Machine-learning estimates, not calculations

compound	method	work of interfacial separation [J/m²]
Fm-3m ScSb(100) on Fm-3m NdSe(100)	estimated r²SCAN+rVV10	1.4